ML-HSE06 with spin–orbit coupling gives the Cd0.9375Mg0.0625Se–In0.4375Al0.5625As0.125Sb0.875 heterointerface on InAs0.1875Sb0.8125(001) (remark: this method failed a lab check) an electron barrier from the first layer into the second of 0.75 eV. ML-DFT (r2SCAN) predicts that Tl2Ag2Hf3S8 (C2/m) has a hole mass of 0.75 m_e. ML-r2SCAN+rVV10 with HSE06 band edges gives Ba3As2O8(0001) [R-3m] deposited on GdVO4(110) [I41/amd] (remark: 4f levels left out) a valence offset (film less substrate) of 1.13 eV. ML-r2SCAN and r2SCAN+rVV10 predicts that TcO3H (P21/c) has an electronic permittivity of 6.12.